Rough figures, taken from calculations and perturbed at random

crystal	space group	system	method	remark	result
h-BN	P63/mmc	Al on B's site next to N on B's site	approximate hybrid DFT (HSE06)	-	association energy for Al_B× + N_B× → (Al_B-N_B)× (positive means attraction) 0.24 eV
beta-Si3N4	-	Ti at the Si position paired with Al at the Si position	approximate hybrid DFT (HSE06)	-	association energy for neutral pair from neutral constituents (positive means attraction) -0.19 eV
aluminum nitride AlN	-	Li at the Al position paired with Ge at the Al position	approximate hybrid DFT (HSE06)	-	association energy for Ge_Al• + Li_Al× → (Ge_Al-Li_Al)• (positive means attraction) 0.47 eV
c-In2O3	-	N at the O position paired with Hf at the In position	approximate hybrid DFT (HSE06)	Hf_In–N_O(+3) has rearranged away from the named sites	association energy for Hf_In• + N_O•• → (Hf_In-N_O)••• (positive means attraction) -0.98 eV
monoclinic HfO2	No. 14	interstitial S diffusion, 2- charge state	approximate DFT (r2SCAN)	r2SCAN's barrier changed by +0.62 eV from the smaller supercell to the larger, so it may not be converged in the cell's size; The r2SCAN search in 240 sites also met a path whose top is at only about 1.2 eV	E_mig within the (1 0 0) plane 2.42 eV
beta-Ga2O3	C2/m	Be on Ga's site next to Mg on Ga's site	approximate hybrid DFT (HSE06)	the host may rearrange around Be_Ga–Mg_Ga(+1)	association energy for Be_Ga• + Mg_Ga× → (Be_Ga-Mg_Ga)• (positive means attraction) 0.57 eV
anatase TiO2	-	F at the O position paired with Al at the Ti position	approximate hybrid DFT (HSE06)	-	association energy for Al_Ti× + F_O• → (Al_Ti-F_O)• (positive means attraction) 0.06 eV
alpha-quartz GeO2	-	H interstitial paired with a vacant Ge site	approximate hybrid DFT (HSE06)	v_Ge–H_i(-3) may not be converged; v_Ge–H_i can rearrange into a lower defect; v_Ge(-4) may not be converged; v_Ge can rearrange into a lower defect	association energy for Va_Ge′′′′ + H_i• → (Va_Ge-H_i)′′′ (positive means attraction) 4.66 eV